Estimates for ideal, clean interfaces

## PbTe(100) with a CaGa₄O₇(100) overlayer
surrogate r2SCAN+rVV10 results
work of separation: 1 J/m²

## Cr(110)/Mo-terminated Mo₃Si(001)
surrogate r2SCAN+rVV10 results
remark: this method has passed no lab check, and failed one on pairs that react
work of separation: 4 J/m²

## Tm₂O₂S(011̄1) with a 1T'-MoTe₂(001) overlayer
surrogate r2SCAN+rVV10 results
remark: this method failed a lab check: work of separation
work of separation: 0.3 J/m²

## ScPt₃(100) with a ZrW₂(111) overlayer
surrogate r2SCAN+rVV10 results
work of separation: 5.5 J/m²

## NiAl(110)/TaSi₂(112̄1)
surrogate r2SCAN+rVV10 results
remark: this method has passed no lab check, and failed one on pairs that react
work of separation: 3.1 J/m²

## Pm-3m HoTl(110) on Pm-3m LaSn3(110)
surrogate r2SCAN+rVV10 results
work of separation: 1.8 J/m²

## Cmcm Zr3AlN(001) on P-62m TaN(10-10)
surrogate r2SCAN+rVV10 results
work of separation: 4.1 J/m²

## CrB₄(101) with an YB₂(112̄0) overlayer
surrogate r2SCAN+rVV10 results
work of separation: 3.5 J/m²